Surrogate-model predictions

At the ML-predicted r2SCAN level, the 0 state of Fe_i in HfO2 (polar orthorhombic) shows a rate-limiting migration barrier of 1.43 eV.